Surrogate-model predictions

Formula & Symmetry & System & Theory & Remark & Result \\
\hline
hexagonal ZnO (zinc(II) oxide) & P6$_3$mc & As$_{\mathrm{i}}$ diffusion, wurtzite, 1+ charge state & ML-predicted r²SCAN & - & migration barrier 0.86 eV \\
HfO2 & Pca21 & Si on Hf's site next to Te on O's site & ML-estimated HSE & shallow levels aren't counted & (2−/0) charge transition level above the VBM 5.29 eV \\
monoclinic zirconium oxide & P2$_1$/c & defect pair of substitutional gallium on the zirconium site and a missing zirconium atom & surrogate HSE & shallow levels aren't counted & (3−/−) charge transition level above the VBM 2.08 eV \\
α-aluminium oxide & R$\bar{3}$c & defect pair of substitutional titanium on the aluminum site and copper at an interstitial site & ML-estimated HSE & - & binding energy E$_b$ for neutral defects (positive if bound) 2.78 eV \\
cubic Sc$_2$O$_3$ (scandium(III) oxide) & Ia$\bar{3}$ & interstitial vanadium diffusion, bixbyite, 5+ charge state & ML-predicted r²SCAN & - & migration barrier 2.05 eV \\
hexagonal SiC (silicon carbide) & P6$_3$mc & Co$_{\mathrm{i}}$ diffusion, 4H, neutral charge state & ML-r²SCAN & - & migration barrier 1.57 eV \\
zinc-blende indium(III) phosphide & F$\bar{4}$3m & defect pair of substitutional beryllium on the indium site and cobalt at an interstitial site & surrogate HSE & - & binding energy E$_b$ for neutral defects (positive if bound) 1.94 eV \\
cuprite (dicopper oxide) & - & defect pair of substitutional gallium on the oxygen site and substitutional molybdenum on the copper site & ML-predicted HSE & - & binding energy E$_b$ for E$_F$ at the VBM (positive if bound) -0.35 eV \\
ZB gallium(III) arsenide & - & defect pair of substitutional cadmium on the gallium site and hydrogen at an interstitial site & ML-HSE & - & binding energy E$_b$ for (Cd$_{\mathrm{Ga}}$-H$_{\mathrm{i}}$)$^{×}$ formed from Cd$_{\mathrm{Ga}}$′ + H$_{\mathrm{i}}^{•}$ (positive if bound) 0.71 eV \\
wurtzite gallium(III) nitride & P6$_3$mc & defect pair of substitutional calcium on the gallium site and substitutional yttrium on the gallium site & estimated HSE & shallow levels aren't counted & acceptor ionization energy (−/0) 0.55 eV \\
beta-gallia & - & defect pair of substitutional sodium on the gallium site and substitutional selenium on the oxygen site & ML-predicted HSE & shallow levels aren't counted & (2−/0) charge transition level above the VBM 2.43 eV \\
zinc-blende ZnSe & - & defect pair of hydrogen at an interstitial site and oxygen at an interstitial site & ML-HSE & - & binding energy E$_b$ for (H$_{\mathrm{i}}$-O$_{\mathrm{i}}$)$^{•}$ formed from H$_{\mathrm{i}}^{•}$ + O$_{\mathrm{i}}^{×}$ (positive if bound) 0.47 eV \\
rhombohedral LaAlO$_3$ (lanthanum aluminum oxide) & R$\bar{3}$c & W$_{\mathrm{i}}$ diffusion, rhombohedral, 3+ charge state & surrogate r²SCAN & - & migration barrier 2.13 eV \\
molybdenite (molybdenum(IV) sulfide) & P6$_3$/mmc & defect pair of substitutional arsenic on the molybdenum site and substitutional iodine on the sulfur site & estimated HSE & - & binding energy E$_b$ for E$_F$ at the CBM (positive if bound) 0.73 eV \\
orthorhombic NiSi (nickel monosilicide) & Pnma & diffusion of nickel-site strontium via nickel vacancies, orthorhombic & ML-r²SCAN & - & migration barrier 2.69 eV \\
rutile GeO2 & P42/mnm & O on Ge's site next to a vacancy of O & ML-HSE & shallow levels aren't counted & (2+/3+) charge transition level below the CBM 3.2 eV \\
rutile titania & P4$_2$/mnm & defect pair of an oxygen-on-titanium antisite defect and substitutional tungsten on the titanium site & ML-HSE & - & binding energy E$_b$ for (O$_{\mathrm{Ti}}$-W$_{\mathrm{Ti}}$)$^{••}$ formed from O$_{\mathrm{Ti}}^{×}$ + W$_{\mathrm{Ti}}^{••}$ (positive if bound) 0.41 eV \\
monoclinic HfZrO$_4$ (HZO) & Pc & defect pair of substitutional gallium on the oxygen site and substitutional tantalum on the hafnium site, ordered alloy structure & surrogate HSE & - & binding energy E$_b$ for (Ga$_{\mathrm{O}}$-Ta$_{\mathrm{Hf}}$)$^{••••}$ formed from Ga$_{\mathrm{O}}^{•••}$ + Ta$_{\mathrm{Hf}}^{•}$ (positive if bound) 0.01 eV \\
diamond cubic Si & Fd-3m & As on Si's site next to interstitial Cr & ML-estimated HSE & - & binding energy E$_b$ for neutral defects (positive if bound) 0.16 eV \\
2H-tungsten diselenide & P6$_3$/mmc & defect pair of substitutional indium on the tungsten site and substitutional nitrogen on the selenium site & ML-HSE & shallow levels aren't counted & (2−/−) charge transition level above the VBM 0.68 eV \\
bixbyite In2O3 & Ia-3 & Ca on In's site next to Ti on In's site & ML-HSE & shallow levels aren't counted & (0/+) charge transition level above the VBM 0.37 eV \\
cubic CoSi$_2$ (cobalt disilicide) & Fm$\bar{3}$m & diffusion of cobalt-site tellurium via cobalt vacancies, fluorite-type & ML-estimated r²SCAN & - & migration barrier 2.91 eV \\
low quartz (silicon dioxide) & - & defect pair of substitutional barium on the silicon site and substitutional sulfur on the oxygen site & ML-estimated HSE & - & binding energy E$_b$ for (Ba$_{\mathrm{Si}}$-S$_{\mathrm{O}}$)$^{•}$ formed from Ba$_{\mathrm{Si}}^{×}$ + S$_{\mathrm{O}}^{•}$ (positive if bound) 4.8 eV \\
cubic MgO (magnesia) & Fm$\bar{3}$m & diffusion of oxygen-site tellurium via oxygen vacancies, rock-salt, 2+ charge state & ML-predicted r²SCAN & - & migration barrier 3.24 eV \\